Machine-learning estimates, not calculations

Task: estimate the ML-predicted r²SCAN+rVV10 result for GaN(110) [F-43m]/Sr2Nb2O7(010) [Cmc21].
Answer: W_sep 0.79 J/m²

Q: What does ML-predicted r²SCAN+rVV10 give for ScNi2(111) [Fd-3m]/PtSb(10-10) [P63/mmc]?
A: The W_sep is 2.85 J/m².

Q: What does ML-predicted r²SCAN+rVV10 give for AuZn(100) [Pm-3m]/Ag3Sn(021) [Pmmn]?
A: The W_sep is 2.12 J/m².

Task: estimate the ML-predicted r²SCAN+rVV10 result for BaNbO3(110) [Pm-3m]/Ti2O(10-10) [P-3m1].
Answer: W_sep 2.8 J/m²

Task: estimate the ML-predicted r²SCAN+rVV10 result for CoSi(110) [P213]/CdZnTe2(001) [P-4m2] [zincblende (100)] (remark: this method failed a lab check: work of separation).
Answer: W_sep 0.72 J/m²

Task: estimate the ML-predicted r²SCAN+rVV10 result for Ag2BaS2(10-11) [P-3m1]/SrMoO4(101) [I41/a].
Answer: W_sep 0.58 J/m²

Task: estimate the ML-predicted r²SCAN+rVV10 result for VTc(100) [Pm-3m]/CuSbS2(001) [Pnma] (remark: this method failed a lab check: work of separation).
Answer: W_sep 3.57 J/m²

Task: estimate the ML-predicted r²SCAN+rVV10 result for YB12(111) [Fm-3m]/CdTe(100) [F-43m] (remark: this method failed a lab check: work of separation).
Answer: W_sep 1.37 J/m²